Estimated by a model fitted to DFT

Task: estimate the ML-estimated hybrid DFT (HSE06) result for the (La<sub>Ga</sub>–P<sub>O</sub>) defect complex in monoclinic gallium(III) oxide (remark: shallow levels aren't counted).
Answer: (1+/0) charge transition level above the VBM 2.77 eV

Task: estimate the surrogate hybrid DFT (HSE06) result for the (N<sub>O</sub>–Re<sub>Hf</sub>) defect complex in orthorhombic HfO<sub>2</sub> (hafnia) (No. 29) (remark: shallow levels aren't counted).
Answer: (8+/6+) charge transition level above the VBM 0.49 eV

Q: What does ML-hybrid DFT (HSE06) give for the (Si<sub>Sn</sub>–Vac<sub>O</sub>) defect complex in tetragonal rutile stannic oxide (remark: shallow levels aren't counted)?
A: The (2+/1+) charge transition level above the VBM is 2.79 eV.

Q: What does ML-predicted hybrid DFT (HSE06) give for the (Be<sub>i</sub>–O<sub>i</sub>) defect complex in α-quartz silicon dioxide (No. 154) (remark: shallow levels aren't counted)?
A: The acceptor ionization energy (0/1-) is 6.54 eV.

Q: What does ML-hybrid DFT (HSE06) give for the (Sb<sub>Ge</sub>–K<sub>i</sub>) defect complex in diamond-cubic germanium (No. 227) (remark: shallow levels aren't counted)?
A: The (2+/0) charge transition level above the VBM is 0.66 eV.

Task: estimate the ML-hybrid DFT (HSE06) result for the (P<sub>O</sub>–Zr<sub>Zn</sub>) defect complex in wurtzite zinc(II) oxide (No. 186) (remark: shallow levels aren't counted).
Answer: (3+/2+) charge transition level above the VBM 0.16 eV

Q: What does ML-predicted hybrid DFT (HSE06) give for Ag on Ti's site next to Te on O's site in rutile TiO2 (P42/mnm) (remark: shallow levels aren't counted)?
A: The (1+/1-) charge transition level above the VBM is 1.39 eV.

Task: estimate the surrogate hybrid DFT (HSE06) result for the (Zr<sub>B</sub>–Co<sub>i</sub>) defect complex in c-boron arsenide (remark: shallow levels aren't counted).
Answer: (1+/0) charge transition level above the VBM 1.65 eV

Q: What does ML-predicted hybrid DFT (HSE06) give for the (Cu<sub>Mg</sub>–Vac<sub>O</sub>) defect complex in rock-salt magnesia (remark: shallow levels aren't counted)?
A: The acceptor ionization energy (0/1-) is 4.29 eV.

Q: What does ML-predicted hybrid DFT (HSE06) give for the (P<sub>Hf</sub>–Ti<sub>Hf</sub>) defect complex in monoclinic HfZrO<sub>4</sub> (HZO) (No. 7) (alloy in an ordered configuration) (remark: shallow levels aren't counted)?
A: The (4-/5-) charge transition level above the VBM is 5.43 eV.

Q: What does surrogate hybrid DFT (HSE06) give for C on Al's site next to Fe on Al's site in wurtzite AlN (P63mc) (remark: shallow levels aren't counted)?
A: The (2+/1+) charge transition level above the VBM is 0.32 eV.

Q: What does ML-predicted hybrid DFT (HSE06) give for the (Ag<sub>Mo</sub>–Ni<sub>i</sub>) defect complex in 2H-molybdenum disulphide (remark: shallow levels aren't counted)?
A: The (1+/0) charge transition level above the VBM is 0.08 eV.

Task: estimate the surrogate hybrid DFT (HSE06) result for Cd on Y's site next to Sb on Y's site in cubic Y2O3 (Ia-3) (remark: shallow levels aren't counted).
Answer: (3+/2+) charge transition level above the VBM 0.29 eV

Task: estimate the ML-estimated hybrid DFT (HSE06) result for the (B<sub>La</sub>–S<sub>O</sub>) defect complex in hexagonal lanthana (remark: shallow levels aren't counted).
Answer: (6+/4+) charge transition level above the VBM 1.19 eV

Q: What does ML-hybrid DFT (HSE06) give for a vacancy of N next to interstitial F in h-BN (P63/mmc) (remark: shallow levels aren't counted)?
A: The acceptor ionization energy (0/1-) is 4.91 eV.

Task: estimate the surrogate hybrid DFT (HSE06) result for the (F<sub>O</sub>–Sn<sub>Al</sub>) defect complex in α-aluminum oxide (No. 167) (remark: shallow levels aren't counted).
Answer: (0/2-) charge transition level above the VBM 7.22 eV

Task: estimate the ML-estimated hybrid DFT (HSE06) result for the (B<sub>Si</sub>–Cl<sub>Si</sub>) defect complex in 4H-silicon carbide (remark: shallow levels aren't counted).
Answer: (2+/1+) charge transition level above the VBM 1.28 eV

Task: estimate the surrogate hybrid DFT (HSE06) result for the (Co<sub>i</sub>–Fe<sub>i</sub>) defect complex in diamond cubic silicon (remark: shallow levels aren't counted).
Answer: (2+/1+) charge transition level above the VBM 0.27 eV

Q: What does ML-predicted hybrid DFT (HSE06) give for the (Cl<sub>N</sub>–Cl<sub>N</sub>) defect complex in wurtzite gallium(III) nitride (remark: shallow levels aren't counted)?
A: The (2+/0) charge transition level above the VBM is 3.09 eV.

Task: estimate the estimated hybrid DFT (HSE06) result for the (B<sub>C</sub>–Te<sub>C</sub>) defect complex in cubic C (carbon) (No. 227) (remark: shallow levels aren't counted).
Answer: acceptor ionization energy (0/1-) 4.54 eV

Q: What does ML-predicted hybrid DFT (HSE06) give for F on O's site next to interstitial H in ceria (CeO2) (Fm-3m) (remark: shallow levels aren't counted)?
A: The (1+/0) charge transition level above the VBM is 3.51 eV.

Task: estimate the ML-predicted hybrid DFT (HSE06) result for the (Ca<sub>Zr</sub>–Sn<sub>Zr</sub>) defect complex in monoclinic zirconium dioxide (remark: shallow levels aren't counted).
Answer: (0/2-) charge transition level above the VBM 1.38 eV

Task: estimate the ML-estimated hybrid DFT (HSE06) result for the (W<sub>Ga</sub>–Vac<sub>Ga</sub>) defect complex in zinc-blende gallium(III) arsenide (remark: shallow levels aren't counted).
Answer: acceptor ionization energy (0/1-) 0.78 eV

Q: What does surrogate hybrid DFT (HSE06) give for Mo on In's site next to W on In's site in bixbyite In2O3 (Ia-3) (remark: shallow levels aren't counted)?
A: The (5+/4+) charge transition level above the VBM is 1.34 eV.

Q: What does ML-hybrid DFT (HSE06) give for the (Hf<sub>Zn</sub>–Ti<sub>Zn</sub>) defect complex in monoclinic InGaZnO<sub>4</sub> (IGZO) (No. 10) (alloy in an ordered configuration) (remark: shallow levels aren't counted)?
A: The (4+/2+) charge transition level above the VBM is 2.85 eV.